Surrogate-model predictions

Within surrogate r2SCAN+rVV10, Pnma Co2Si(100) on Fd-3m TiW(100) [bcc (100)] is found to have a work of separation of 5.96 J/m².
a LaPb₃(100) [Pm3̄m]/molybdenum mononitride (101̄0) [P6₃mc] stack was studied in surrogate r2SCAN+rVV10, where its work of separation equals 1.92 J/m².
Fm-3m ZrC(100) on Pnma NiSi(001) was studied in surrogate r2SCAN+rVV10, where its work of separation equals 3.04 J/m².
Within surrogate r2SCAN+rVV10, a tantalum arsenide (001) [I4₁md]/Co₂FeAl(111) [Fm3̄m] stack is found to have a work of separation of 5.45 J/m².